Predictions of a model fitted to DFT for possibly hypothetical materials (not calculations):

- Bi$_{6}$InNb$_{3}$O$_{18}$ [Cc]: ML-HSE06 predicted E$_{gap}$ 3.78 eV
- SrCa6Ge4Sb2Pd2 [Pmm2]: ML-HSE06 predicted E$_{gap}$ 0.00 eV
- Ca$_{3}$Pt$_{2}$Ga$_{2}$ [Pbcm]: ML-r2SCAN Drude plasma frequency 2.15 eV
- cobalt tetraborate (CoB$_{4}$O$_{7}$) [Cmcm]: ML-r²SCAN+U predicted E$_{gap}$ 3.78 eV
- Y$_{2}$MgRh$_{2}$ [C2/c]: ML-r2SCAN predicted E$_{gap}$ 0.00 eV
- GaGe3Si4 [Pmm2]: ML-r2SCAN G 53 GPa
- amorphous C40H60 at 1.646 g/cm³: ML-r²SCAN+rVV10 (remark: a learned potential made the glass) Young's modulus of elasticity 66 GPa
- YBaAu$_{4}$Ga$_{2}$ [I$\bar{4}$m2]: ML-r2SCAN G 18.5 GPa
- EuTi$_{8}$W$_{2}$O$_{21}$ [I$\bar{4}$2m]: ML-r²SCAN+U predicted E$_{gap}$ 0.03 eV
- RbGdP$_{2}$S$_{6}$ [Pm]: ML-r²SCAN+rVV10 effective mass of holes 2.18 m₀
- Lu$_{3}$O$_{3}$S [R$\bar{3}$]: ML-HSE06 predicted E$_{gap}$ 1.24 eV
- half-Heusler LiAlSi(110) on cubic BaF$_{2}$(111): ML-r²SCAN+rVV10 with HSE06 band edges VBO (film relative to the substrate) 6.59 eV
- LaRhAl$_{5}$(103) surface [P4/mmm]: ML-r2SCAN E$_{surf}$ 1.28 J m⁻²
- NbSe$_{2}$/ML ZrS$_{2}$: ML-r²SCAN+rVV10 W$_{ad}$ (unrelaxed) 0.25 J m⁻²
- La$_{2}$Ni$_{3}$Ge(11$\bar{2}$0) surface [P$\bar{6}$m2]: an ML model of the study of adsorption in HSE06 (starting from r²SCAN's structures) adsorption energy E$_{ads}$ of Cl at the HSE06 level -2.63 eV
- AgReF6 [P42/mcm]: ML-r2SCAN predicted E$_{gap}$ 0.58 eV